# ML estimates for possibly hypothetical materials

We ran an ML model of a dielectric-dependent hybrid+SOC on the BiAlO<sub>3</sub>/CaTiO<sub>3</sub> interface, pseudomorphic on LaAl<sub>0.75</sub>Ga<sub>0.25</sub>O<sub>3</sub>(001) (remark: this method failed a lab check) and found that its electron barrier from the first layer into the second is 0.3 eV.